Machine-learning estimates, not calculations

Crystal & Method & Remark & Work of separation [J/m²] \\
\hline
rubidium bromide (100) with a ZrIr$_3$(100) overlayer & surrogate r2SCAN+rVV10 & this method failed a lab check: work of separation & 0.5 \\